Formula & Method & Density [g/cm³] \\
\hline
amorphous La55Se45 oxynitride with 12% N & an ML model of a learned potential & 5.2 \\
amorphous Ge37Si5Se38Te20 & an ML model of a learned potential & 4.6 \\